Estimates for ideal, clean interfaces

| compound | theory | W_sep [J/m²] |
|---|---|---|
| cubic Ti2C(110)/hexagonal Y5Si3(10-10) interface | ML-predicted r2SCAN+rVV10 | 3.59 |
| P21/c HfO2(11-1) on Fm-3m LuN(100) | ML-predicted r2SCAN+rVV10 | 1.29 |
| orthorhombic Na2PtO2(010)/trigonal HfSe2(0001) interface | ML-predicted r2SCAN+rVV10 | 0.57 |
| C2/m Ni3Sn4(100) on P21212 Pd7Se4(010) | ML-predicted r2SCAN+rVV10 | 2.79 |